README: all listed values are machine-learned estimates of what the stated method would give and should not be cited as calculations or measurements. Some random noise has been added.

Estimated HSE06 | an interstitial aluminum atom attached to a complex of one vacancy and four C on adjoining lattice sites in diamond-cubic germanium (remark: all defects neutral) | binding energy of the added interstitial | about 5.81 eV
Property: overall cluster binding energy (all species neutral, positive when more stable than the fully separated parts); system: the PBi3V cluster in Si-I; estimated HSE06 value: about 7.24 eV.
With estimated HSE06, the interstitial trapping energy (energy before capture minus energy after, neutral charge states throughout) for the vacancy-centred AsV cluster in diamond cubic Si (Fd-3m) with an extra niobium atom between lattice sites attached is about 3.15 eV.
The estimated HSE06 prediction for the E$_{bind}$ (> 0 is attractive) for neutral defects of the Ba–Se complex (Ba$_{\mathrm{Ge}}$–Se$_{\mathrm{Si}}$) in zinc-blende Si$_{0.5}$Ge$_{0.5}$ (an ordered alloy) is 2.90 eV.
In the estimated HSE06 description of the C2Mg2V cluster in α-germanium, the vacancy-dopant cluster binding energy (amount by which the neutral cluster lies below all its isolated neutral parts) is about 1.5 eV.
The estimated HSE06 interstitial trapping energy (energy before capture minus energy after, neutral charge states throughout) for a vacancy whose nearest neighbours include two Bi in diamond cubic Si (Fd-3m) after capturing a single nitrogen interstitial is 2.6 eV.
With estimated HSE06, the binding energy (neutral defects, isolated defects minus complex) for a Cr(i)-N(Ge) pair in zinc-blende SiGe (chemically ordered alloy) is 2.42 eV.
With exchange and correlation described by estimated HSE06, the binding energy E_b (neutral pair from neutral constituents, positive = bound) for the (Al(Si)–Na(i)) defect complex in zinc-blende SiGe (chemically ordered alloy) is 1.8 eV.
System: Al on Si's site next to Pt on Ge's site in zinc-blende SiGe (F-43m, an ordered alloy); functional: estimated HSE06; binding energy (> 0 is attractive) for neutral pair from neutral constituents: about 0.2 eV.
For the total binding energy (fully separated minus clustered, neutral charge states throughout) for the TeZnV cluster in diamond-cubic Ge (Fd-3m), the estimated HSE06 value is about 3.62 eV.
